According to ML-DFT (PBEsol), ordered Fe3Al0.5Ga0.5 (space group P4/mmm, no. 123) has an electron-phonon resistivity at 300 K of 20.0 uOhm cm.
At the ML-r²SCAN with hybrid band edges level, the YLaO3/GaN heterojunction (remark: a learned potential made the glass; this method failed a lab check) shows a barrier height for electrons going from GaN to YLaO3 of 1.59 eV.
At the ML-r2SCAN meta-GGA level, the (102) surface of ScAlO3 (space group P21/c) shows a specific surface energy of 1.50 J/m².
At the ML-HSE06 on a learned potential's paths level, strontium vacancy (V_{Sr}) diffusion in Sr2Ti7O16 (space group R-3, no. 148) (ion charge: 2, path: the easiest) shows an Em of 1.25 eV.